Machine-learning estimates, not calculations

crystal & system & functional & binding energy (positive if they attract) (S_O(+2) + Fe_i(+3) → S_O–Fe_i(+5)) [eV] \\
\hline
bixbyite In2O3 & nearest-neighbor pair of a Fe atom at an interstitial site and S replacing an O atom & ML-estimated HSE06 & -1.41 \\